Estimated by a model fitted to DFT

Compound  Method  W_sep [J/m²]
P6/mmm AlB2(10-11) on Pm-3m SrMg(110)  ML-predicted r²SCAN+rVV10  1.75
bcc Na(110)/cubic Nb₃Al₂C(110) interface  ML-predicted r²SCAN+rVV10  1.36
antifluorite Ir₂P(110)/rutile IrO₂(100) interface  ML-predicted r²SCAN+rVV10  2.52
Fm-3m VN(100) on I4/mcm Ta2B(001)  ML-predicted r²SCAN+rVV10  4.07